Rough figures, taken from calculations and perturbed at random.

If you need the activation energy of diffusion for the rhenium–vacancy pair moving on the tantalum sublattice in Ta (Im-3m, bcc), approximate r2SCAN meta-GGA gives about 4.86 eV.
In the case of the gold–vacancy pair moving on the rhodium sublattice in Rh (Fm-3m, fcc), the activation energy of diffusion from approximate r2SCAN meta-GGA is 3.57 eV.
The value we adopt for the approximate r2SCAN meta-GGA activation energy of diffusion of the nickel–vacancy pair moving on the copper sublattice in Cu (Fm-3m, fcc) is 2.19 eV.
Turning to the vanadium–vacancy pair moving on the aluminum sublattice in Al (Fm-3m, fcc), the approximate r2SCAN meta-GGA activation energy of diffusion amounts to 2.19 eV.
In approximate r2SCAN meta-GGA, the activation energy of diffusion associated with the zinc–vacancy pair moving on the aluminum sublattice in Al (Fm-3m, fcc) is about 1.40 eV.
With approximate r2SCAN meta-GGA, the activation energy of diffusion for the silver–vacancy pair moving on the molybdenum sublattice in Mo (Im-3m, bcc) is 3.80 eV.
In the approximate r2SCAN meta-GGA description of Ni migration by the vacancy mechanism in Ru (P63/mmc, hcp, on Ru's site, paired with a vacancy of Ru), the activation energy of diffusion is about 4.36 eV.
Result for the ruthenium–vacancy pair moving on the iridium sublattice in Ir (Fm-3m, fcc), approximate r2SCAN meta-GGA level, activation energy of diffusion: 4.71 eV.
What does approximate r2SCAN meta-GGA give for the activation energy of diffusion of the aluminum–vacancy pair moving on the tantalum sublattice in Ta (Im-3m, bcc)? about 3.74 eV.
The approximate r2SCAN meta-GGA prediction for the activation energy of diffusion of the silicon–vacancy pair moving on the titanium sublattice in Ti (P6_3/mmc, hcp) is 3.7 eV.
Estimated activation energy of diffusion for the palladium–vacancy pair moving on the molybdenum sublattice in Mo (Im-3m, bcc) (approximate r2SCAN meta-GGA): 3.9 eV.
Checked the approximate r2SCAN meta-GGA activation energy of diffusion for the gallium–vacancy pair moving on the rhodium sublattice in Rh (Fm-3m, fcc) and got about 2.96 eV.
With the approximate r2SCAN meta-GGA functional, the activation energy of diffusion for the gallium–vacancy pair moving on the niobium sublattice in Nb (Im-3m, bcc) works out to 2.68 eV.
If you need the activation energy of diffusion for the tin–vacancy pair moving on the silver sublattice in Ag (Fm-3m, fcc), approximate r2SCAN meta-GGA gives 1.71 eV.
